compound & theory & remark & work of separation W$_{sep}$ [J m⁻²] \\
\hline
Ca$_2$Si(011) (Pnma)/Sc$_2$O$_2$S(0001) (P6$_3$/mmc) interface & ML-r2SCAN+rVV10 & this method failed a lab check & 0.80 \\